- CuZn(110) on YF3(111) (β-YF3 structure): ML-r²SCAN+rVV10 (remark: this method failed a lab check) work of interfacial separation per unit area 0.49 J m⁻²
- rutile-structured TiO2(110)–Ba(110) interface: ML-r²SCAN+rVV10 (remark: this method failed a lab check) work of interfacial separation per unit area 2.39 J m⁻²
- HfC(110)–Cu(111) interface: ML-r²SCAN+rVV10 (remark: this method failed a lab check) work of interfacial separation per unit area 3.67 J m⁻²
- MoO2(100)–Ga(010) interface: ML-r²SCAN+rVV10 (remark: this method failed a lab check) work of interfacial separation per unit area 1.24 J m⁻²
- ZnGa2O4(001)–Bi(0001) interface: ML-r²SCAN+rVV10 (remark: this method failed a lab check) work of interfacial separation per unit area 0.49 J m⁻²
- BeO(10−10)–Ru(0001) interface: ML-r²SCAN+rVV10 (remark: this method failed a lab check) work of interfacial separation per unit area 0.91 J m⁻²
- MoB2(10−14)–W(110) interface: ML-r²SCAN+rVV10 (remark: this method failed a lab check) work of interfacial separation per unit area 4.76 J m⁻²
- Sn-ended Zr2SnC(0001)–Y(0001) interface: ML-r²SCAN+rVV10 (remark: this method failed a lab check) work of interfacial separation per unit area 2.92 J m⁻²
- V-ended V3Si(111)–Ti(0001) interface: ML-r²SCAN+rVV10 (remark: this method failed a lab check) work of interfacial separation per unit area 4.38 J m⁻²
- Ti-ended Ti3AlC2(0001)–Pt(001) interface: ML-r²SCAN+rVV10 (remark: this method failed a lab check) work of interfacial separation per unit area 6.35 J m⁻²
- Ca(111) on GaN(10−10) (wurtzite structure): ML-r²SCAN+rVV10 (remark: this method failed a lab check) work of interfacial separation per unit area 2.04 J m⁻²
- Mo2C(111)–Cu(001) interface: ML-r²SCAN+rVV10 (remark: this method failed a lab check) work of interfacial separation per unit area 3.22 J m⁻²
- Cr(110) on SrHfO3(001) (orthorhombic perovskite structure): ML-r²SCAN+rVV10 (remark: this method failed a lab check) work of interfacial separation per unit area 2.05 J m⁻²
- Be(0001) on SrO(110) (rock salt structure): ML-r²SCAN+rVV10 (remark: this method failed a lab check) work of interfacial separation per unit area 1.59 J m⁻²
- Be(0001) on RuO2(110) (rutile structure): ML-r²SCAN+rVV10 (remark: this method failed a lab check) work of interfacial separation per unit area 3.28 J m⁻²
- V(110) on VB(111) (CrB structure): ML-r²SCAN+rVV10 (remark: this method failed a lab check) work of interfacial separation per unit area 5.63 J m⁻²
- Nb2C(01−11)–Bi(0001) interface: ML-r²SCAN+rVV10 (remark: this method failed a lab check) work of interfacial separation per unit area 1.47 J m⁻²
- Nb2C(01−11)–Sn(100) interface: ML-r²SCAN+rVV10 (remark: this method failed a lab check) work of interfacial separation per unit area 2.36 J m⁻²
- Nb2O5(111)–Pt3Sn(111) interface: ML-r²SCAN+rVV10 (remark: this method failed a lab check) work of interfacial separation per unit area 0.85 J m⁻²
- tungsten carbide-structured TaN(10−10)–Pd(001) interface: ML-r²SCAN+rVV10 (remark: this method failed a lab check) work of interfacial separation per unit area 2.65 J m⁻²
- SnO2-ended BaSnO3(001)–Fe(110) interface: ML-r²SCAN+rVV10 (remark: this method failed a lab check) work of interfacial separation per unit area 2.33 J m⁻²
- ZnGa2O4(001)–Ir(111) interface: ML-r²SCAN+rVV10 (remark: this method failed a lab check) work of interfacial separation per unit area 1.33 J m⁻²
- Ni(001) on Ca-ended CaTiO3(010) (orthorhombic perovskite structure): ML-r²SCAN+rVV10 (remark: this method failed a lab check) work of interfacial separation per unit area 1.40 J m⁻²
- MoB2(10−14)–Cr(110) interface: ML-r²SCAN+rVV10 (remark: this method failed a lab check) work of interfacial separation per unit area 4.17 J m⁻²
- BiOCl(001)–Co(0001) interface: ML-r²SCAN+rVV10 (remark: this method failed a lab check) work of interfacial separation per unit area 0.47 J m⁻²
- C-ended Ti3AlC(001)–Pt(001) interface: ML-r²SCAN+rVV10 (remark: this method failed a lab check) work of interfacial separation per unit area 5.08 J m⁻²
- O-ended PdCoO2(0001)–Mo(110) interface: ML-r²SCAN+rVV10 (remark: this method failed a lab check) work of interfacial separation per unit area 4.39 J m⁻²
- Hf(0001) on KBr(001) (rock salt structure): ML-r²SCAN+rVV10 (remark: this method failed a lab check) work of interfacial separation per unit area 0.45 J m⁻²
- Pt-ended PtCoO2(0001)–V(110) interface: ML-r²SCAN+rVV10 (remark: this method failed a lab check) work of interfacial separation per unit area 6.59 J m⁻²
- SnO2(101)–Ta(110) interface: ML-r²SCAN+rVV10 (remark: this method failed a lab check) work of interfacial separation per unit area 4.58 J m⁻²
- Pt(001) on C(0001) (graphite structure): ML-r²SCAN+rVV10 (remark: this method failed a lab check) work of interfacial separation per unit area 0.61 J m⁻²
- Mo(110) on WO3(001) (monoclinic tungsten trioxide structure): ML-r²SCAN+rVV10 (remark: this method failed a lab check) work of interfacial separation per unit area 1.89 J m⁻²